Crystal & Symmetry & Functional & Fermi-level density of states [per eV per atom] \\
\hline
Ta3Zr4Al & P4/mmm & ML-r²SCAN & 1.02 \\
Sc10In3Te3 & P-62m & ML-r²SCAN & 0.530 \\